| Formula | Space group | System | Theory | Ionization potential [eV] |
|---|---|---|---|---|
| HfZn₂TeW₂O₁₂(114̄) surface | No. 8 | - | ML-r2SCAN meta-GGA | 7.32 |
| Rb₂AgP(110) surface | No. 63 | - | ML-r2SCAN meta-GGA | 1.94 |
| AgCaGaSe₃(110) surface | No. 8 | - | ML-r2SCAN+rVV10 | 5.46 |
| TlNiO2 | P3121 | (0001) surface | ML-r2SCAN meta-GGA | 4.72 |